Estimated by a model fitted to DFT

orthorhombic Pd<sub>7</sub>Se<sub>4</sub>(010)/triclinic HfZrO<sub>4</sub>(101) [baddeleyite (-101)] interface
functional: ML-r2SCAN+rVV10
remark: this method failed a lab check: work of separation
ideal work of separation (W<sub>sep</sub>): 1.16 J m-2